1. Rb11Cu3Os2O12 in #47: ML-r2SCAN+rVV10 bulk modulus 37.3 GPa
2. a-Hf2Sc2O7–InGaAs2 interface: ML-r2SCAN with hybrid band edges (remark: a learned potential made the glass; this method failed a lab check) electron barrier 2.87 eV
3. Mg0.9375Cd0.0625S–ZnSe heterointerface, pseudomorphic on ZnSe(001): ML-HSE06 + spin-orbit coupling (remark: this method failed a lab check) electron barrier from the first layer into the second -0.43 eV
4. ordered CdTe0.75Se0.25 in #215: ML-r2SCAN and r2SCAN+rVV10 static permittivity 10.5
5. K2RaNb2O7 in #139: ML-r2SCAN hole mass 3.5 m_e
6. CdTe0.4375S0.5625–MgS0.5Se0.25Te0.25 heterointerface, pseudomorphic on ZnSe0.25Te0.75(001): ML-HSE06 + spin-orbit coupling (remark: this method failed a lab check) hole barrier from the first layer into the second 0.72 eV
7. Tl3TeHSe2O11 in #119: ML-r2SCAN mean electron mass 0.87 m_e
8. V6Si3As2Se9S3 in #36: ML-r2SCAN and r2SCAN+rVV10 electronic permittivity 11.3
9. K2MgAlGe2 in P-4m2: ML-PBEsol energy of formation -0.18 eV/atom
10. Rb2TlInO4 in I-4: ML-DD-r2SCANH with spin-orbit coupling predicted band gap 3.36 eV
11. Zn2Ge2SbP3 in #5, Sb-on-P antisite (Sb_P), growth conditions giving the lowest defect formation energy: ML-r2SCAN with HSE06 band edges (remark: further charges may be stable) formation energy with Fermi level in mid gap 0.21 eV
12. Ba2SnOF6 in #9: ML-r2SCAN hole mass 8.5 m_e
13. ordered Sn0.25Si0.75O2(02-21) slab in #154: ML-r2SCAN surface energy 1.31 J/m2
14. ZrRh3 contact on ZnS(110): ML-r2SCAN interface energy 0.42 J/m²
15. trigonal HfS2(0001) covered by tetragonal MnIr(110): ML-r2SCAN+rVV10 with HSE06 band edges (remark: this method failed a lab check) electron barrier 0.26 eV
16. In6SbAuS12 in #11, Sb vacancy migration, ion charge: 1, path: the easiest: ML-r2SCAN+rVV10 on a learned potential's paths migration barrier 1.51 eV
17. melt-quenched amorphous Ge19As10Sb8Se63 (at.%): an ML model of a learned potential density 4.26 g/cm³
18. Ta4ZnC3(10-10) slab in #194: ML-PBEsol surface energy 2.47 J/m2
19. Zr24P18N4 in #2: ML-r2SCAN+rVV10 energy of formation -1.53 eV/atom
20. CsCdP3O9 in Pnma, F on O's site, in the growth that favours it most: ML-r2SCAN with HSE06 band edges (remark: further charges may be stable) formation energy with Fermi level in mid gap 0.65 eV
21. Sr19Ti3Ge6P2O42 in #8: ML-r2SCAN, quasi-harmonic to first order mean linear thermal expansion at 300 K by r2SCAN 10.3 10⁻⁶/K
22. FrNiPS4 in I4/mcm: ML-r2SCAN+rVV10 mean electron mass 1.22 m_e
23. NaLiYHfI9 in #11: ML-r2SCAN hole mass 1.50 m_e
24. amorphous Al51Mg42Si7 oxide: ML-r2SCAN+rVV10 (remark: a learned potential made the glass) Young's modulus 130 GPa